SrCoO3 [Cmcm] by ML-DFT-r2SCAN => ΔHf -1.9 eV atom⁻¹
Ca₃MgPd₄ [P4/mmm, tetragonal] by ML-DFT-r2SCAN => ΔHf -0.6 eV atom⁻¹
NaBe₆N₉ [P6̄2m, hexagonal] by ML-DFT-r2SCAN => ΔHf -0.6 eV atom⁻¹
Cr₃S₅ [C2/m, monoclinic] by ML-r2SCAN+rVV10 => ΔHf -0.9 eV atom⁻¹